Surrogate-model predictions

With surrogate HSE06, we obtain for the Nb-on-Ga substitution and the B_Ga substitutional defect on neighbouring sites in hexagonal GaN a charge-conserving binding energy for B_Ga(0) + Nb_Ga(+2) → B_Ga–Nb_Ga(+2) of 0.26 eV.
With ML-predicted HSE06, we obtain for Be on In's site next to Cu on In's site in zinc-blende InP a binding energy in the neutral charge state of 0.14 eV.
With estimated HSE06, we obtain for the W_Ge substitutional defect directly beside Cr at an interstitial site in germanium a charge-conserving binding energy for W_Ge(0) + Cr_i(0) → W_Ge–Cr_i(0) of 0.92 eV.
With ML-predicted HSE06, we obtain for Fe substituting for Ga beside As in place of one O atom in beta-Ga2O3 a reaction energy gain for As_O(+4) + Fe_Ga(0) → As_O–Fe_Ga(+4) of 0.61 eV.
With surrogate HSE06, we obtain for Zn on C's site next to interstitial H in zinc-blende SiC (remark: shallow levels aren't counted) a ε(0/-1) referenced to the valence band edge of 1.08 eV.
With estimated HSE06, we obtain for the 0 state of Fe_Hf–V_Hf pair in HfO2 (polar orthorhombic) an activation energy for migration of 2.85 eV.
Calculations on the complex formed by La incorporated on the Mo sublattice and vanadium at an interstitial site in 2H-MoS2 with estimated HSE06 (remark: shallow levels aren't counted) yield an ε(+1/0) − Ev of 1.15 eV.
Calculations on N on F's site next to S on F's site in CaF2 (Fm-3m) with ML-estimated HSE06 yield a stabilization energy of the pair in N_F(-1) + S_F(0) → N_F–S_F(-1) of 1.88 eV.
Calculations on a Nb atom occupying an Al site paired with S in place of one O atom in α-Al2O3 with ML-estimated HSE06 yield an association energy for Nb_Al(+2) + S_O(0) → Nb_Al–S_O(+2) of 0.45 eV.
Calculations on Ca on Zr's site next to In on Zr's site in monoclinic ZrO2 with estimated HSE06 (remark: shallow levels aren't counted) yield a depth of the -1/-3 level below the CBM of 3.54 eV.
Calculations on the nearest-neighbour configuration of the Si-on-Sn substitution and the Zr-on-Sn substitution in rutile SnO2 with ML-estimated HSE06 yield a E_B (neutral) of 0.17 eV.
With ML-estimated HSE06, we obtain for Fe at a site normally held by Zn immediately neighbouring a single Mn interstitial in zinc-blende ZnS (F-43m) a binding energy (positive if they attract) (between neutral defects) of 0.66 eV.
With surrogate HSE06, we obtain for the V_O-Na_i complex in bixbyite In2O3 (Ia-3) a binding energy, neutral complex from neutral partners of -0.03 eV.
Calculations on substitutional Se on the N site paired with the Ga_Al substitutional defect at nearest-neighbour distance in wurtzite AlN (P63mc) with ML-estimated HSE06 (remark: shallow levels aren't counted) yield a 0/-1 level below the conduction band minimum of 0.15 eV.
With surrogate HSE06, we obtain for a complex of C substituting for O and Ge in place of one Mg atom in MgO (Fm-3m) a binding energy (positive if they attract) (C_O(+4) + Ge_Mg(+2) → C_O–Ge_Mg(+6)) of -1.99 eV.
Calculations on Si substituting for Zr with La at a site normally held by Hf as its nearest neighbour in Hf0.5Zr0.5O2 in hafnia's polar orthorhombic form, with Hf and Zr in alternate (001) planes with estimated HSE06 (remark: shallow levels aren't counted) yield a thermodynamic +1/0 level above the valence band of 0.81 eV.